Machine-learning estimates, not calculations

[ML-predicted r2SCAN+rVV10] Im-3m tungsten(111) on P4/nmm tin monoxide (001) (remark: this method failed a lab check: work of separation): work of separation = 1.44 J/m²
[ML-predicted r2SCAN+rVV10] yttrium(0001) on a rock salt-type hafnium carbide (110) substrate (remark: this method has passed no lab check, and failed one on pairs that react): work of separation = 4.22 J/m²
[ML-predicted r2SCAN+rVV10] vanadium(110) on a rock salt-type sodium chloride (110) substrate (remark: this method failed a lab check: a work of adhesion's change between two substrates): work of separation = 0.76 J/m²
[ML-predicted r2SCAN+rVV10] Fm-3m holmium monosulfide (100) on Cmcm La3TaO7(100) (remark: this method failed a lab check: work of separation): work of separation = 1.01 J/m²
[ML-predicted r2SCAN+rVV10] P-3m1 SrMg2As2(0001) on P-6m2 gallium selenide (0001): work of separation = 0.34 J/m²
[ML-predicted r2SCAN+rVV10] Cmcm tantalum monoboride (111) on I4/mcm cesium azide (110) (remark: this method failed a lab check: work of separation): work of separation = 0.35 J/m²
[ML-predicted r2SCAN+rVV10] P63/mmc copper aluminum oxide (11-20) on P63/mmc barium nickelate (10-10): work of separation = 0.68 J/m²
[ML-predicted r2SCAN+rVV10] cadmium(0001) on a titanium dioxide (110) (rutile type) substrate (remark: this method failed a lab check: a work of adhesion's change between two substrates): work of separation = 0.82 J/m²
[ML-predicted r2SCAN+rVV10] Fm-3m platinum(100) on P63/mmc molybdenum ditelluride (0001) (remark: this method failed a lab check: work of separation): work of separation = 1.69 J/m²
[ML-predicted r2SCAN+rVV10] I4/mmm SrGa4(103) on C2/m Ni3Sn4(001): work of separation = 1.56 J/m²
[ML-predicted r2SCAN+rVV10] I41/amd tin(100) on Im-3m molybdenum(110): work of separation = 3.28 J/m²
[ML-predicted r2SCAN+rVV10] I-4 trinickel phosphide (101) on C2/c niobium pentoxide (001) (remark: this method failed a lab check: work of separation): work of separation = 1.08 J/m²
[ML-predicted r2SCAN+rVV10] P4/mcc NbTe4(100) on I4/mmm MoSi2(101): work of separation = 1.09 J/m²
[ML-predicted r2SCAN+rVV10] Pm-3m Ba3SnO(100) on Cmcm YGe3(010): work of separation = 1.48 J/m²
[ML-predicted r2SCAN+rVV10] Fm-3m copper(100) on Pnma dinickel germanide (100): work of separation = 2.84 J/m²
[ML-predicted r2SCAN+rVV10] P63/mmc tantalum disulfide (0001) on Cmc21 tungsten diphosphide (111): work of separation = 1.07 J/m²
[ML-predicted r2SCAN+rVV10] I-42d silver aluminum selenide (101) on I-42d cadmium germanium arsenide (101): work of separation = 0.76 J/m²
[ML-predicted r2SCAN+rVV10] rhodium(001) on a molybdenum disilicide-type molybdenum disilicide (110) substrate (remark: this method has passed no lab check, and failed one on pairs that react): work of separation = 5.12 J/m²
[ML-predicted r2SCAN+rVV10] Pm-3m CuAu3(111) on Cmc21 strontium pyroniobate (010) (remark: this method failed a lab check: work of separation): work of separation = 0.56 J/m²
[ML-predicted r2SCAN+rVV10] Fm-3m barium oxide (100) on I4/mmm strontium orthotitanate (110): work of separation = 0.56 J/m²
[ML-predicted r2SCAN+rVV10] P63/mmc Mo2GaC(0001) on Pm-3m barium stannate (100) (remark: this method failed a lab check: work of separation): work of separation = 2.87 J/m²
[ML-predicted r2SCAN+rVV10] thallium(0001) on a hafnium oxide (101) (tetragonal zirconia type) substrate (remark: this method failed a lab check: a work of adhesion's change between two substrates): work of separation = 0.52 J/m²
[ML-predicted r2SCAN+rVV10] R-3c LaCuO3(01-12) on Pm-3m CsPbF3(100) (remark: this method failed a lab check: work of separation): work of separation = 1.02 J/m²
[ML-predicted r2SCAN+rVV10] P-6m2 ZrTe(10-10) on Pnma GdGaO3(100) (remark: this method failed a lab check: work of separation): work of separation = 0.44 J/m²